triclinic Na4HgO3 (space group P-1), (001) facet | ML-r2SCAN+rVV10 | IP 3.6 eV
cubic Pr4Bi3 (space group I-43d), (110) facet | ML-r2SCAN+rVV10 | surface formation energy 1.0 J m-2
amorphous Sr91Si9 oxide | ML-r2SCAN with HSE06's shift (remark: a learned potential made the glass; this method failed a lab check) | estimated Tauc-plot optical bandgap 3.9 eV
MgHf3N (space group Pm-3m) | ML-r²SCAN | estimated E_gap 0.0 eV
a-SiO2/a-HfO2 interface with Rb–Be oxide interlayer (cation ratio 75:25) | ML-r²SCAN (remark: a learned potential made the glass; this method failed a lab check; the HfO2 is largely crystalline) | V_t shift -1.80 V
SrLa4P5 (space group Immm), (011) surface | ML-r2SCAN+rVV10 | work function φ 3.6 eV
Ba6CaF14 (space group R-3), (10-11) surface | ML-r²SCAN | IP 7.2 eV
Li3PdSc3O8 (space group R-3m) | ML-r²SCAN | E_form -2.7 eV/atom
monoclinic potassium hexabromoniobate(IV) (space group P2_1/c) | ML-HSE | high-frequency dielectric constant ε_∞ 3.6
a-SiO2/a-HfO2 interface with Ce–Li oxide interlayer (cation ratio 50:50) | ML-r²SCAN (remark: a learned potential made the glass; this method failed a lab check; the HfO2 is largely crystalline) | V_t shift -0.73 V
Pt3Si/gallium antimonide (110) Schottky contact | ML-r²SCAN | interfacial energy σ 0.1 J m-2
amorphous Si75Co9Zn12Ta4 | ML-r²SCAN (remark: a learned potential made the glass) | density 4.7 g cm⁻³
orthorhombic Sm3NS3 (space group Pnma) | ML-r²SCAN | static ε_r 18
tetragonal SmRuGe (space group P4/nmm), (103) facet | ML-GGA-PBEsol | work function φ 3.7 eV
orthorhombic V12Sn3Sb (space group Pmmm), (100) facet | ML-r²SCAN | r2SCAN-calculated hydrogen adsorption energy ΔE_H -1.2 eV
monolayer PbI2 on Bi(0001) | ML-r2SCAN+rVV10 | unrelaxed work of separation W_sep 0.2 J m-2
FePd24Pt8Au7 (space group Cmmm) | ML-r²SCAN | ħω_p 4.5 eV
K6Mg(MoO4)4 (space group P21/c) | ML-r²SCAN (remark: without LO-TO splitting) | highest optical phonon frequency at Γ 952 1/cm
In0.5625Ga0.4375As/InAs0.875Sb0.125 heterostructure grown on In0.5625Al0.4375As(001) | ML-HSE06 + SOC (remark: this method failed a lab check) | conduction band offset E_c(InAs0.875Sb0.125) − E_c(In0.5625Ga0.4375As) -0.1 eV
trigonal CoGaS3 (space group P321) | an ML model of an optimally tuned hybrid with spin-orbit coupling | estimated E_gap 1.7 eV
La2P3N7 (space group C2/c) | ML-r²SCAN | high-frequency dielectric constant ε_∞ (r2SCAN) 5.3
monoclinic Nb6AlTe3Se2 (space group C2/m), (11-1) facet | ML-r2SCAN+rVV10 | work function φ 4.1 eV
Cu3As (space group P63cm) | ML-r2SCAN+rVV10 | shear modulus μ 32 GPa
LaH2 on BeTe(110) | ML-r²SCAN | interfacial energy σ -0.9 J m-2
Pr (space group P63/mmc), dilute Si solute | ML-r²SCAN | ΔH_sol (elemental solute reference) -1.0 eV
R-3m RbLaS2(10-14) on Pbam PbZrO3(001) | ML-r2SCAN+rVV10 with HSE06 band edges | valence band offset E_v(RbLaS2) − E_v(PbZrO3) 0.7 eV
Be24C9N4 (space group I4/m), (110) surface | ML-r²SCAN | surface formation energy 1.7 J m-2
orthorhombic Rb2SrMgN2 (space group Pmc2_1) | ML-r2SCAN+rVV10 | estimated E_gap 0.8 eV
CuS2 on InGaP2(001) | ML-r²SCAN | interfacial energy σ -0.2 J m-2
β-Al0.75Ga1.25O3/β-AlIn0.5Ga0.5O3 on β-AlGaO3(010) | an ML model of a dielectric-dependent hybrid + SOC (remark: this method failed a lab check) | valence band offset E_v(β-Al0.75Ga1.25O3) − E_v(β-AlIn0.5Ga0.5O3) 0.0 eV
orthorhombic CsFe4Se4 (space group Amm2), As_Fe defect, at the chemical potential limit most favorable to the defect | ML-r2SCAN with HSE06 band edges (remark: further charges may be stable) | formation energy ΔE_f with the Fermi level at the center of the bandgap 1.5 eV
Hg3Ge2Te4Rh2Se6 (space group P-1) | ML-HSE | estimated E_gap 0.9 eV